Rough figures, taken from calculations and perturbed at random

β-Ga2O3, substitutional S on the O site and Mg occupying one Ga site side by side by approximate HSE06 → energy gain upon Mg_Ga(-1) + S_O(0) → Mg_Ga–S_O(-1) -0.25 eV